Br2Cs7F7Ge2H2 (#11); ML-r2SCAN; elastic shear modulus: 7.6 GPa
Ge2O6Ru (#60); ML-HSE06; effective mass of electrons: 3.0 m_0
Mg9GaSn2 (P4/mmm); ML-r2SCAN; estimated band gap: 0.00 eV
Co4GaNi6 (#121); ML-r2SCAN; bare plasma frequency ω_pl: 5.12 eV
monolayer MoS2 channel with an a-B0.7Sc0.3O0.91N0.39 dielectric; ML-r2SCAN with hybrid band edges (remark: a learned potential made the glass; this method failed a lab check); electron injection barrier: 2.63 eV
ordered Sc0.5Al0.5N (112) (#26); ML-r2SCAN; VBM depth below vacuum: 4.41 eV
O4ScTa (#12), oxygen vacancy; ML-HSE06 (remark: further charges may be stable); ε(-/0) − E_v: 5.02 eV
Li8Ac3CeCo4H32 (Pc); ML-r2SCAN; ΔE_f: -0.45 eV atom⁻¹
Na2CaUS4 (I-4m2); ML-r2SCAN+rVV10 (remark: without LO-TO splitting); ω_max(Γ): 303 cm^-1
Se3SnTi (013) (#62), from the bulk band edges; ML-HSE06; VBM depth below vacuum: 5.17 eV
Ni2AlGaS4 (I-42m); ML-r2SCAN; hole mass: 1.59 m_0
a-Al2O3 with a crystalline AlW metal gate; ML-r2SCAN (remark: a learned potential made the glass); ideal work of separation with unrelaxed surfaces: 2.29 J/m²
amorphous SiO2/HfO2 with an oxide layer of 75% La and 25% Nd; ML-r2SCAN (remark: a learned potential made the glass; this method failed a lab check; the HfO2 is largely crystalline); ΔV_th: -0.631 V
Ti2AlN(0001) deposited on hexagonal GaN(10-10); ML-r2SCAN+rVV10 with HSE06 band edges (remark: this method failed a lab check); n-type Schottky barrier: 0.82 eV
Al3CoSi2Y3 (#189); ML-LDA; elastic shear modulus: 77 GPa
SiSe2 (I-42d), (111) surface; ML-r2SCAN; surface formation energy: 0.61 J/m²